Learned estimates of DFT results for possibly hypothetical materials:

compound & functional & remark & result \\
\hline
ZnSe/In0.4375Ga0.5625P on ZnSe(001) & ML-HSE06 with spin–orbit coupling & this method failed a lab check & VBM of ZnSe relative to In₀.₄₃₇₅Ga₀.₅₆₂₅P -0.41 eV \\
In₀.₁₂₅Ga₀.₈₇₅As/Si₀.₈₇₅Ge₀.₁₂₅ heterostructure, strained to Ge (110) & ML-HSE06 with spin–orbit coupling & this method failed a lab check & VBM of In₀.₁₂₅Ga₀.₈₇₅As relative to Si₀.₈₇₅Ge₀.₁₂₅ 0.07 eV \\
Zn₀.₂₅Cd₀.₇₅Se/CdS₀.₇₅Se₀.₁₂₅Te₀.₁₂₅ heterostructure, strained to ZnSe₀.₉₃₇₅Te₀.₀₆₂₅ (001) & ML-HSE06 with spin–orbit coupling & this method failed a lab check & VBM of Zn₀.₂₅Cd₀.₇₅Se relative to CdS₀.₇₅Se₀.₁₂₅Te₀.₁₂₅ 0.09 eV \\
In₀.₄₃₇₅Al₀.₅₆₂₅As₀.₈₇₅P₀.₁₂₅/Al₀.₇₅Ga₀.₂₅Sb heterostructure, strained to InP (001) & ML-HSE06 with spin–orbit coupling & this method failed a lab check & VBM of In₀.₄₃₇₅Al₀.₅₆₂₅As₀.₈₇₅P₀.₁₂₅ relative to Al₀.₇₅Ga₀.₂₅Sb -0.89 eV \\
CdSe/Hg0.625Zn0.375Se on Al0.5Ga0.5Sb(001) & ML-HSE06 with spin–orbit coupling & this method failed a lab check & VBM of CdSe relative to Hg₀.₆₂₅Zn₀.₃₇₅Se -0.40 eV \\
gallium arsenide/silicon heterostructure, strained to GaAs (001) & ML-HSE06 with spin–orbit coupling & this method failed a lab check & VBM of GaAs relative to Si 0.10 eV \\
aluminum phosphide/GaP₀.₈₇₅Sb₀.₁₂₅ heterostructure, strained to GaP (001) & ML-HSE06 with spin–orbit coupling & this method failed a lab check & VBM of AlP relative to GaP₀.₈₇₅Sb₀.₁₂₅ -1.09 eV \\
In0.4375Ga0.5625As/In0.5Ga0.5As0.5Sb0.5 on GaAs(001) & ML-HSE06 with spin–orbit coupling & this method failed a lab check & VBM of In₀.₄₃₇₅Ga₀.₅₆₂₅As relative to In₀.₅Ga₀.₅As₀.₅Sb₀.₅ -0.65 eV \\
AlAs₀.₉₃₇₅P₀.₀₆₂₅/Al₀.₅Ga₀.₅As₀.₂₅P₀.₇₅ heterostructure, strained to GaP (001) & ML-HSE06 with spin–orbit coupling & this method failed a lab check & VBM of AlAs₀.₉₃₇₅P₀.₀₆₂₅ relative to Al₀.₅Ga₀.₅As₀.₂₅P₀.₇₅ 0.16 eV \\
In₀.₅Al₀.₃₇₅Ga₀.₁₂₅P/Al₀.₈₇₅Ga₀.₁₂₅As₀.₆₂₅Sb₀.₃₇₅ heterostructure, strained to In₀.₂₅Al₀.₇₅As (001) & ML-HSE06 with spin–orbit coupling & this method failed a lab check & VBM of In₀.₅Al₀.₃₇₅Ga₀.₁₂₅P relative to Al₀.₈₇₅Ga₀.₁₂₅As₀.₆₂₅Sb₀.₃₇₅ -0.68 eV \\
Si0.90625Sn0.09375/Al0.375Ga0.625As0.75Sb0.25 on In0.25Al0.75As(001) & ML-HSE06 with spin–orbit coupling & this method failed a lab check & VBM of Si₀.₉₀₆₂₅Sn₀.₀₉₃₇₅ relative to Al₀.₃₇₅Ga₀.₆₂₅As₀.₇₅Sb₀.₂₅ 0.03 eV \\
In₀.₀₆₂₅Ga₀.₉₃₇₅P/In₀.₁₂₅Al₀.₈₇₅As₀.₉₃₇₅P₀.₀₆₂₅ heterostructure, strained to GaAs (001) & ML-HSE06 with spin–orbit coupling & this method failed a lab check & VBM of In₀.₀₆₂₅Ga₀.₉₃₇₅P relative to In₀.₁₂₅Al₀.₈₇₅As₀.₉₃₇₅P₀.₀₆₂₅ 0.16 eV \\
In₀.₅Al₀.₅As₀.₀₆₂₅P₀.₉₃₇₅/Al₀.₉₃₇₅Ga₀.₀₆₂₅As₀.₉₃₇₅Sb₀.₀₆₂₅ heterostructure, strained to GaAs (001) & ML-HSE06 with spin–orbit coupling & this method failed a lab check & VBM of In₀.₅Al₀.₅As₀.₀₆₂₅P₀.₉₃₇₅ relative to Al₀.₉₃₇₅Ga₀.₀₆₂₅As₀.₉₃₇₅Sb₀.₀₆₂₅ -0.37 eV \\
germanium/Si₀.₉₃₇₅Ge₀.₀₆₂₅ heterostructure, strained to Si₀.₇₅Ge₀.₂₅ (110) & ML-HSE06 with spin–orbit coupling & this method failed a lab check & VBM of Ge relative to Si₀.₉₃₇₅Ge₀.₀₆₂₅ 0.92 eV \\
In₀.₆₂₅Al₀.₀₆₂₅Ga₀.₃₁₂₅As/InAs₀.₂₅P₀.₇₅ heterostructure, strained to InP (001) & ML-HSE06 with spin–orbit coupling & this method failed a lab check & VBM of In₀.₆₂₅Al₀.₀₆₂₅Ga₀.₃₁₂₅As relative to InAs₀.₂₅P₀.₇₅ 0.27 eV \\
Si₀.₉₆₈₇₅Ge₀.₀₃₁₂₅/Si₀.₈₇₅Ge₀.₁₂₅ heterostructure, strained to GaAs (001) & ML-HSE06 with spin–orbit coupling & this method failed a lab check & VBM of Si₀.₉₆₈₇₅Ge₀.₀₃₁₂₅ relative to Si₀.₈₇₅Ge₀.₁₂₅ -0.04 eV \\
Zn₀.₅Cd₀.₅Se/GaP₀.₂₅Sb₀.₇₅ heterostructure, strained to InP (001) & ML-HSE06 with spin–orbit coupling & this method failed a lab check & VBM of Zn₀.₅Cd₀.₅Se relative to GaP₀.₂₅Sb₀.₇₅ -1.39 eV \\
Zn₀.₁₈₇₅Cd₀.₃₁₂₅Mg₀.₅S/Al₀.₂₅Ga₀.₇₅As heterostructure, strained to Si₀.₆₅₆₂₅Ge₀.₃₄₃₇₅ (001) & ML-HSE06 with spin–orbit coupling & this method failed a lab check & VBM of Zn₀.₁₈₇₅Cd₀.₃₁₂₅Mg₀.₅S relative to Al₀.₂₅Ga₀.₇₅As -1.88 eV \\
ZnS₀.₆₂₅Te₀.₃₇₅/Al₀.₃₇₅Ga₀.₆₂₅P heterostructure, strained to GaAs (001) & ML-HSE06 with spin–orbit coupling & this method failed a lab check & VBM of ZnS₀.₆₂₅Te₀.₃₇₅ relative to Al₀.₃₇₅Ga₀.₆₂₅P 0.04 eV \\
In0.4375Al0.4375Ga0.125As0.0625Sb0.9375/Al0.125Ga0.875Sb on InP(110) & ML-HSE06 with spin–orbit coupling & this method failed a lab check & VBM of In₀.₄₃₇₅Al₀.₄₃₇₅Ga₀.₁₂₅As₀.₀₆₂₅Sb₀.₉₃₇₅ relative to Al₀.₁₂₅Ga₀.₈₇₅Sb -0.01 eV \\
AlAs0.375Sb0.625/AlAs0.75P0.25 on InP(001) & ML-HSE06 with spin–orbit coupling & this method failed a lab check & VBM of AlAs₀.₃₇₅Sb₀.₆₂₅ relative to AlAs₀.₇₅P₀.₂₅ 0.60 eV \\
Zn₀.₆₂₅Cd₀.₃₇₅Te/Hg₀.₃₁₂₅Zn₀.₄₃₇₅Cd₀.₁₂₅Mg₀.₁₂₅Te heterostructure, strained to GaSb (110) & ML-HSE06 with spin–orbit coupling & this method failed a lab check & VBM of Zn₀.₆₂₅Cd₀.₃₇₅Te relative to Hg₀.₃₁₂₅Zn₀.₄₃₇₅Cd₀.₁₂₅Mg₀.₁₂₅Te -0.15 eV \\
In₀.₆₈₇₅Ga₀.₃₁₂₅As/In₀.₁₈₇₅Al₀.₈₁₂₅As heterostructure, strained to AlAs₀.₆₂₅P₀.₃₇₅ (001) & ML-HSE06 with spin–orbit coupling & this method failed a lab check & VBM of In₀.₆₈₇₅Ga₀.₃₁₂₅As relative to In₀.₁₈₇₅Al₀.₈₁₂₅As 0.62 eV \\
Al₀.₀₆₂₅Ga₀.₉₃₇₅As₀.₁₈₇₅Sb₀.₈₁₂₅/In₀.₅₆₂₅Al₀.₄₃₇₅As heterostructure, strained to InP (001) & ML-HSE06 with spin–orbit coupling & this method failed a lab check & VBM of Al₀.₀₆₂₅Ga₀.₉₃₇₅As₀.₁₈₇₅Sb₀.₈₁₂₅ relative to In₀.₅₆₂₅Al₀.₄₃₇₅As 0.92 eV \\